# Approximate values from a learned model (not calculations)

trigonal Nb2ZnBa3O9 in P-3m1, #164, potassium incorporated on the barium sublattice (K(Ba)), at the chemical potential limit most favorable to the defect | ML-r2SCAN with HSE06 band edges (remark: further charges may be stable) | defect formation enthalpy with the Fermi energy at midgap 0.0 eV
amorphous 50.4In2O3·30.1SiO2·19.5ZnO | ML-r2SCAN meta-GGA (remark: a learned potential made the glass) | low-frequency dielectric constant 13
monoclinic MoVRu3 in P2_1/m, #11 | ML-r2SCAN meta-GGA | formation energy from the elements -0.1 eV per atom
tetragonal HgTl2GeS4 in I-42m, #121, neutral vacancy on the sulfur sublattice (V(S)), sulfur-rich environment | ML-r2SCAN meta-GGA | E_form 1.4 eV
Mn2GaGe in P4/mmm | ML-HSE06 hybrid DFT | estimated band gap Eg 0.0 eV
double-layer TiTaS4 | ML-r2SCAN+rVV10 (remark: this method failed a lab check) | work of separation 0.34 J/m²
interface of β-Ga2O3 with β-In0.5Al0.5GaO3 (substrate: β-Al0.75Ga1.25O3(001)) | an ML model of a dielectric-dependent hybrid+SOC (remark: this method failed a lab check) | hole barrier from β-Ga2O3 into β-Al0.5In0.5GaO3 -0.3 eV
Fe44Zr13Mo4B39 glass | ML-r2SCAN meta-GGA (remark: a learned potential made the glass) | ρ 6.9 g/cm³